amorphous SiO2/HfO2 with an oxide layer of 75% Ce and 25% W | ML-r²SCAN (remark: a learned potential made the glass; this method failed a lab check; the HfO2 is largely crystalline) | Vth change -0.49 V
amorphous SiO2/HfO2 with a mixed-oxide dipole layer (50% Ba, 50% Ho) | ML-r²SCAN (remark: a learned potential made the glass; this method failed a lab check; the HfO2 is largely crystalline) | Vth change -0.92 V
amorphous SiO2/HfO2 with a mixed-oxide dipole layer (50% Ac, 50% Nb) | ML-r²SCAN (remark: a learned potential made the glass; this method failed a lab check; the HfO2 is largely crystalline) | Vth change -0.39 V
amorphous SiO2/HfO2 with an oxide layer of 50% Cs and 50% P | ML-r²SCAN (remark: a learned potential made the glass; this method failed a lab check; the HfO2 is largely crystalline) | Vth change -1.28 V
amorphous SiO2/HfO2 with an oxide layer of 50% Th and 50% Zr | ML-r²SCAN (remark: a learned potential made the glass; this method failed a lab check; the HfO2 is largely crystalline) | Vth change -0.26 V
amorphous SiO2/HfO2 with a mixed-oxide dipole layer (75% Be, 25% In) | ML-r²SCAN (remark: a learned potential made the glass; this method failed a lab check; the HfO2 is largely crystalline) | Vth change 0.06 V
amorphous SiO2/HfO2 with a mixed-oxide dipole layer (75% Li, 25% Mo) | ML-r²SCAN (remark: a learned potential made the glass; this method failed a lab check; the HfO2 is largely crystalline) | Vth change -0.87 V
amorphous SiO2/HfO2 with a mixed-oxide dipole layer (50% B, 50% Eu) | ML-r²SCAN (remark: a learned potential made the glass; this method failed a lab check; the HfO2 is largely crystalline) | Vth change -0.34 V
amorphous SiO2/HfO2 with an oxide layer of 50% Sr and 50% Ga | ML-r²SCAN (remark: a learned potential made the glass; this method failed a lab check; the HfO2 is largely crystalline) | Vth change -0.62 V
amorphous SiO2/HfO2 with an oxide layer of 75% Sm and 25% Sn | ML-r²SCAN (remark: a learned potential made the glass; this method failed a lab check; the HfO2 is largely crystalline) | Vth change -0.40 V
amorphous SiO2/HfO2 with a mixed-oxide dipole layer (50% La, 50% Sn) | ML-r²SCAN (remark: a learned potential made the glass; this method failed a lab check; the HfO2 is largely crystalline) | Vth change -0.37 V
amorphous SiO2/HfO2 with a mixed-oxide dipole layer (75% Ti, 25% La) | ML-r²SCAN (remark: a learned potential made the glass; this method failed a lab check; the HfO2 is largely crystalline) | Vth change -0.22 V
amorphous SiO2/HfO2 with a mixed-oxide dipole layer (50% In, 50% Te) | ML-r²SCAN (remark: a learned potential made the glass; this method failed a lab check; the HfO2 is largely crystalline) | Vth change -0.43 V
amorphous SiO2/HfO2 with a mixed-oxide dipole layer (50% Ca, 50% Ta) | ML-r²SCAN (remark: a learned potential made the glass; this method failed a lab check; the HfO2 is largely crystalline) | Vth change -0.47 V
amorphous SiO2/HfO2 with an oxide layer of 75% Be and 25% B | ML-r²SCAN (remark: a learned potential made the glass; this method failed a lab check; the HfO2 is largely crystalline) | Vth change 0.08 V
amorphous SiO2/HfO2 with a mixed-oxide dipole layer (75% Ti, 25% Al) | ML-r²SCAN (remark: a learned potential made the glass; this method failed a lab check; the HfO2 is largely crystalline) | Vth change 0.01 V